BiPO₄ (space group C2/c) was studied in ML-r2SCAN, where its largest ωLO among the polar modes equals 1127 cm⁻¹.